ML-r2SCAN+rVV10 predicts that C8H8Cl2B4Ir (P-1, No. 2) has a hole density of states mass of 7.5 m_e. ML-r2SCAN+rVV10 gives C26H34Cl4NOTiPd (P1, No. 1) a hole density of states mass of 12.6 m_e. ML-r2SCAN+rVV10 predicts that C14H18CuMo4N10O13 (P-1, No. 2) has a hole density of states mass of 8.2 m_e. ML-r2SCAN meta-GGA gives NaLuO2 (R-3m) a hole density of states mass of 6.6 m_e. ML-r2SCAN+rVV10 gives C4H12Cl3CuN2 (C2/c, No. 15) a hole density of states mass of 19.0 m_e. ML-r2SCAN+rVV10 gives C12H20La6O2 (P-1, No. 2) a hole density of states mass of 4.0 m_e. ML-r2SCAN+rVV10 predicts that C14H12TiBi2O10 (P-1) has a hole density of states mass of 6.3 m_e. ML-r2SCAN+rVV10 gives C19H13VO (P-1) a hole density of states mass of 11.0 m_e. ML-r2SCAN+rVV10 gives BeGeTe2 (R-3m) a hole density of states mass of 0.85 m_e. ML-r2SCAN meta-GGA predicts that Na3AgCl4 (I4/mmm, No. 139) has a hole density of states mass of 3.01 m_e. ML-r2SCAN meta-GGA gives Sr2VO2F5 (P-1, No. 2) a hole density of states mass of 15.1 m_e. ML-r2SCAN+rVV10 gives Ac15YIn11Sb12N15 (I4) a hole density of states mass of 1.40 m_e. ML-r2SCAN+rVV10 gives KSbCl6 (C2/c, No. 15) a hole density of states mass of 8.6 m_e. ML-r2SCAN+rVV10 gives RuMo2Se4 (C2, No. 5) a hole density of states mass of 2.44 m_e. ML-r2SCAN meta-GGA gives CaMgRh2O5 (Pbam, No. 55) a hole density of states mass of 5.2 m_e. ML-r2SCAN meta-GGA predicts that Cs2KZn2Cl7 (I4/mmm, No. 139) has a hole density of states mass of 5.4 m_e.